Estimated by a model fitted to DFT

Calculations on a cubic TbHg(110)/orthorhombic V2C(110) junction with surrogate r2SCAN+rVV10 yield a work of separation per unit area of 3.38 J m⁻².

Calculations on a bct In(001)/cubic TiN(100) junction with surrogate r2SCAN+rVV10 yield a work of separation per unit area of 0.92 J m⁻².

Calculations on Pnma Sn2S3(101) on Cmcm La3TaO7(001) with surrogate r2SCAN+rVV10 yield a work of separation per unit area of 0.63 J m⁻².

With surrogate r2SCAN+rVV10, we obtain for a cubic PrH2(111)/tetragonal MgSiAs2(110) junction (remark: this method failed a lab check: work of separation) a work of separation per unit area of 1.27 J m⁻².

Calculations on Rh(111) on a 4H-structured SiC(10−10) substrate with surrogate r2SCAN+rVV10 (remark: this method failed its lab check) yield an interface separation energy of 3.79 J m⁻².

Calculations on Bi(0001) on a LaPO4(010) substrate with surrogate r2SCAN+rVV10 (remark: this method failed a lab check: a work of adhesion's change between two substrates) yield an interface separation energy of 0.31 J m⁻².

Calculations on an orthorhombic YGe(111)/α-Al(100) junction with surrogate r2SCAN+rVV10 yield a work of separation per unit area of 1.79 J m⁻².

Calculations on P63/mmc SrCuAs(10-10) on Fm-3m LiF(100) with surrogate r2SCAN+rVV10 yield a work of separation per unit area of 0.28 J m⁻².